Rough figures, taken from calculations and perturbed at random

approximate HSE06 predicts that F at an O site next to a Zr vacancy in monoclinic ZrO2 (remark: the host may rearrange around F_O–v_Zr(0); F_O–v_Zr can rearrange into a lower defect; the host may rearrange around v_Zr(0); v_Zr can rearrange into a lower defect) has a binding energy in the neutral charge state of 3.79 eV. approximate HSE06 gives the Li_Mg-V_Mg complex in MgO (space group Fm-3m) a binding energy (positive if they attract) (Fermi level at the conduction band's bottom) of -1.08 eV. approximate HSE06 predicts that the Y-on-Hf substitution immediately neighbouring Zr on the Hf sublattice in monoclinic HfO2 (space group P21/c) has an association energy for Y_Hf(-1) + Zr_Hf(0) → Y_Hf–Zr_Hf(-1) of -0.4 eV. approximate HSE06 gives a single In atom replacing Ga paired with a single C atom replacing O at nearest-neighbour distance in β-Ga2O3 a binding energy with pair and constituents neutral of -0.16 eV.